Predictions of a model fitted to DFT for materials that may not exist (not first-principles results):

ML-r2SCAN run on InGaAs2(001) contacted by Au3Cu finished: areal energy density of the interface = 0.6 J/m²
ML-r2SCAN run on 3C-SiC(100) contacted by Au3Cu finished: areal energy density of the interface = 1.1 J/m²
ML-r2SCAN run on Ti5Sn3 on InAlP2(110) finished: areal energy density of the interface = -0.2 J/m²
ML-r2SCAN run on ZnTe(001) contacted by WNi4 finished: areal energy density of the interface = 1.3 J/m²